the Rh(Mo) alloy at 600 K was studied in ML-DFT (r2SCAN), where its GB segregation free energy equals -0.2 eV.
the Ta(Zn) alloy at 650 K was studied in ML-DFT (r2SCAN), where its GB segregation free energy equals -0.8 eV.
the Ta(K) alloy at 600 K was studied in ML-DFT (r2SCAN), where its GB segregation free energy equals -1.8 eV.
Within ML-DFT (r2SCAN), the Ta(Te) alloy at 450 K is found to have a GB segregation free energy of -1.0 eV.
Within ML-DFT (r2SCAN), the Pt(Li) alloy at 650 K is found to have a GB segregation free energy of 0.0 eV.
Within ML-DFT (r2SCAN), the Cu(Mn) alloy at 850 K is found to have a GB segregation free energy of -0.2 eV.
the Cu(Tc) alloy at 800 K was studied in ML-DFT (r2SCAN), where its GB segregation free energy equals -0.3 eV.
the Pt(Sc) alloy at 850 K was studied in ML-DFT (r2SCAN), where its GB segregation free energy equals -0.1 eV.